Surrogate-model predictions

C2/m Nb6C5(11-1) on P6/mmm SrPd5(11-21) by estimated r2SCAN+rVV10 → work of separation (WoS) 3.77 J/m2
α-ZnAl2S4(111) on top of cubic SrF2(111) by estimated r2SCAN+rVV10 → work of separation (WoS) 0.86 J/m2
Sc(0001) on C(110) (diamond structure) by estimated r2SCAN+rVV10 (remark: this method failed its lab check) → interfacial cleavage energy 5.26 J/m2
tetragonal ZrH2(101) on top of cubic Ir(110) by estimated r2SCAN+rVV10 → work of separation (WoS) 4.06 J/m2
P63/mmc TiSe(10-10) on Immm V3B4(110) by estimated r2SCAN+rVV10 → work of separation (WoS) 2.23 J/m2
tetragonal NbP(001) on top of cubic RhSi(100) by estimated r2SCAN+rVV10 → work of separation (WoS) 4.4 J/m2
cubic LaPb3(100) on top of tetragonal NbAs(103) by estimated r2SCAN+rVV10 → work of separation (WoS) 1.65 J/m2
cubic YSb(100) on top of cubic KCl(100) by estimated r2SCAN+rVV10 (remark: this method failed a lab check: work of separation) → work of separation (WoS) 0.54 J/m2